Estimates for ideal, clean interfaces

According to surrogate r2SCAN+rVV10, P4/nmm NdSF(001) on I41/amd HfSiO4(101) has a separation work of 0.95 J/m².

According to surrogate r2SCAN+rVV10, P4/mmm CoPt(001) on Pm-3m HoHg(100) has a separation work of 4.26 J/m².